Output of a DFT surrogate for known or invented materials (not calculations).

ML-r²SCAN gives F1 Ga1 O1 (Pnma) a predicted direct gap E_g^dir of 3.86 eV.

ML-HSE gives Ag1 Cs1 K1 Nb1 S4 (C2/c) a predicted direct gap E_g^dir of 3.13 eV.

ML-GW (G0W0 from r2SCAN) gives Ag2Sb2SeS3 (C2) a predicted direct gap E_g^dir of 1.69 eV.

ML-HSE gives Ag1 Na1 Se3 Zr1 (Pnma) a predicted direct gap E_g^dir of 1.31 eV.